Approximate values: calculated results with some random noise added.

Entry for C migration by the interstitial mechanism in BAs (F-43m, zinc-blende, charge 0, unpaired electrons: 2) (remark: If the spin changes on the way, to 0 unpaired electrons, the barrier in r2SCAN could be as low as 0.84 eV; If the spin changes on the way, to 0 unpaired electrons, the barrier in HSE06 could be as low as 0.78 eV): approximate DFT-HSE06 migration barrier (in all three dimensions) = 0.86 eV.
Within approximate DFT-r2SCAN, the top of the highest hop in which the guest moves for O-vacancy-assisted migration of O-site C in bixbyite In2O3 (q = 0) (remark: r2SCAN's barrier changed by -0.36 eV from the smaller supercell to the larger, so it may not be converged in the cell's size) comes to about 1.93 eV.
Our approximate DFT-HSE06 estimate of the binding energy (positive if they attract) (W_Hf(+1) + H_i(+1) → W_Hf–H_i(+2)) for a defect pair of W incorporated on the Hf sublattice and a H interstitial in HfZrO4 (#7, compositionally ordered alloy) is about 0.14 eV.
The approximate DFT-r2SCAN functional places the segregation energy per defect for a Σ9(114) grain boundary in Mo with O at interstitial sites 1 and 3 at -2.62 eV.
When a defect pair of Mg incorporated on the Hf sublattice and N incorporated on the O sublattice in HfO2 (#29) (remark: the host may rearrange around Mg_Hf–N_O(0)) is treated with approximate DFT-HSE06, the transition level below conduction band (+2/0) is about 3.99 eV.
Our approximate PBE0 estimate of the transition level above valence band (-1/-3) for C on Si's site next to P on Si's site in beta-Si3N4 (P63/m) is about 4.7 eV.
[approximate DFT-HSE06] The metastable transition level below conduction band (+1/0) for P on Si's site next to P on Si's site in HfSiO4 (I41/amd) is about 2.92 eV.
System: a defect pair of substitutional Au and substitutional Sb in diamond cubic Si (#227); functional: approximate DFT-HSE06; binding energy (positive if they attract) (Au_Si(0) + Sb_Si(+1) → Au_Si–Sb_Si(+1)): 0.47 eV.
System: substitutional Ga on Ge site 1, coordinated by 1 Ti, 2 Ge and 2 Si, in atomic layer 1 of the Si0.5Ge0.5/amorphous Ti0.33(Si,Ge)0.67 interface (sample 4); functional: approximate HSE06 (VASP, unrelaxed); shift of the electron barrier: 0.26 eV.
The approximate r2SCAN+rVV10 number for the work of separation of a film of CuZn(110) on Si3N4(10−10) (β-silicon nitride type) (remark: this method failed its lab check) is about 2.04 J/m².
With the approximate DFT-r2SCAN functional, the transition level above valence band (+3/+2) for a defect pair of F incorporated on the O sublattice and a H interstitial in α-Al2O3 (#167) (remark: a lower state of F_O–H_i(+3) may be missing) works out to about -1.4 eV.
Next is CaZrO3/PbHfxSn1−xO3 (x = 0.25), pseudomorphic on La0.5Bi0.5ScO3(001) (remark: this method failed a lab check: barrier for electrons), where approximate dielectric-dependent hybrid with spin–orbit coupling puts the electron barrier from the first layer into the second at about -1.76 eV.
According to approximate DFT-r2SCAN, the energy relative to the main interface site (in place of Si, in the second atomic layer of Si) for Zn_Ge or Zn_Si at the Ge/Si(001) interface (1.69·10¹⁴ at./cm²) equals about 0.63 eV.
When a-Al0.5Hf0.5O1.27N0.32 on a GaN substrate (remark: a learned potential made the glass) is treated with approximate r2SCAN with hybrid band edges, the hole barrier is about 0.3 eV.
As for Nb-vacancy-assisted migration of Nb-site Co in bcc Nb, the migration barrier (in all three dimensions) with approximate DFT-r2SCAN comes out at 1.06 eV.
Applied to the Sb-on-Si defect in atomic layer 1 (site 1, next to 4 Si atoms) of the Si/amorphous Ni0.50Si0.50 junction, sample 3, approximate HSE06 with spin–orbit coupling gives the segregation energy from the bulk as about -1.12 eV.
Approximate DFT-HSE06 predicts the segregation energy (from the interior of In0.5Ga0.5As) for Mn_Al, Mn_Ga or Mn_In at the In0.5Al0.5As/In0.5Ga0.5As(001) interface (1.44·10¹⁴ at./cm²) to be about 0.07 eV.
In this work, the top of the highest hop in which the guest moves for Ga-vacancy-assisted migration of Ga-site Al in β-Ga2O3 (q = -3) (remark: r2SCAN's barrier changed by -0.31 eV from the smaller supercell to the larger, so it may not be converged in the cell's size) at the approximate DFT-HSE06 level is 2.6 eV.
